Task: estimate the ML-RPBE result for the tetragonal RhSc8 (110) surface (P42/mnm, no. 136).
Answer: C adsorption energy (RPBE) 0.20 eV

Task: estimate the ML-r2SCAN result for the (100) surface of CrTe5 (P-1).
Answer: r2SCAN Ead(OH) 0.94 eV

Q: What does ML-RPBE give for the orthorhombic Ni10LaBa (001) surface (Pmmm, no. 47)?
A: The O adsorption energy (RPBE) is -0.96 eV.

Task: estimate the ML model of the study of adsorption in HSE06+D4 (starting from r2SCAN's structures) result for the cubic HgNiN (110) surface (F-43m, no. 216).
Answer: S adsorption energy (HSE06+D4) -0.86 eV